Surrogate-model predictions

Within ML-r²SCAN+rVV10, Fm-3m KBr(100) on Aea2 Si2CN4(100) is found to have a work of separation of 0.43 J/m².
Within ML-r²SCAN+rVV10, a R-3 MnTiO3(01-12)/Cmcm Ta3N5(110) junction is found to have a work of separation of 1.66 J/m².
a R-3m KLaS2(0001)/P2_1/c NdCuS2(001) junction was studied in ML-r²SCAN+rVV10, where its work of separation equals 0.38 J/m².
a Fm-3m NiSi2(110)/P6/mmm YB2(10-11) junction was studied in ML-r²SCAN+rVV10, where its work of separation equals 2.52 J/m².